{"compound": "LaCuAuGe2", "space_group": "I-4m2", "method": "ML-r²SCAN", "lowest bare plasma energy over all polarisations [eV]": 4.36}
{"compound": "Mg2AuAsN4", "space_group": "Pmn21", "method": "ML-HSE", "magnetization M [μ_B/atom]": 0.000}